Estimates for ideal, clean interfaces

Pm-3m SrTl(100) on Pm-3m LiTl(110) was studied in surrogate r²SCAN+rVV10, where its interfacial work of separation equals 1.2 J m⁻².
the AgMg(110)–molybdite-type MoO3(100) interface was studied in surrogate r²SCAN+rVV10 (remark: this method failed a lab check: a work of adhesion's change between two substrates), where its interfacial work of separation equals 2.1 J m⁻².
Within surrogate r²SCAN+rVV10, TiSi2(010) (Cmcm) on Ni3C(11-23) (R-3c) is found to have an interfacial work of separation of 4.5 J m⁻².
Within surrogate r²SCAN+rVV10, Ta2Si(101) (I4/mcm) on V8N(110) (P42/mnm) is found to have an interfacial work of separation of 4.7 J m⁻².
Ti2O3(01-12) (R-3c) on NdAlO3(01-12) (R-3c) was studied in surrogate r²SCAN+rVV10 (remark: this method failed a lab check: work of separation), where its interfacial work of separation equals 2.1 J m⁻².
Within surrogate r²SCAN+rVV10, Pt(111) (Fm-3m) on TbHg(100) (Pm-3m) is found to have an interfacial work of separation of 4.9 J m⁻².
Within surrogate r²SCAN+rVV10, P-6m2 TaN(11-20) on I4/mcm CuAl2(101) is found to have an interfacial work of separation of 3.1 J m⁻².
Within surrogate r²SCAN+rVV10, Al(110) (Fm-3m) on DyH2(111) (Fm-3m) is found to have an interfacial work of separation of 1.4 J m⁻².
the Nb(110)–MnP-type PtSi(210) interface was studied in surrogate r²SCAN+rVV10 (remark: this method has passed no lab check, and failed one on pairs that react), where its interfacial work of separation equals 3.6 J m⁻².
Within surrogate r²SCAN+rVV10, FeNi3(111) (Pm-3m) on CrSBr(001) (Pmmn) (remark: this method failed a lab check: work of separation) is found to have an interfacial work of separation of 0.3 J m⁻².
Within surrogate r²SCAN+rVV10, Bi(01-12) (R-3m) on Pd5B2(201) (C2/c) is found to have an interfacial work of separation of 1.9 J m⁻².
Within surrogate r²SCAN+rVV10, Fm-3m TaC(100) on P63/mmc Hf(10-10) is found to have an interfacial work of separation of 4.1 J m⁻².